Compound; Functional; Work of adhesion W_adh for rigid separation [J/m²]
monolayer GaTe on Os(0001); ML-r2SCAN+rVV10; 1.24
Sc(0001)/WSe2 monolayer contact; ML-r2SCAN+rVV10; 1.82
VTe2/WSe2 monolayer contact; ML-r2SCAN+rVV10; 0.29
AuAl2(111)/SnS2 monolayer contact; ML-r2SCAN+rVV10; 3.06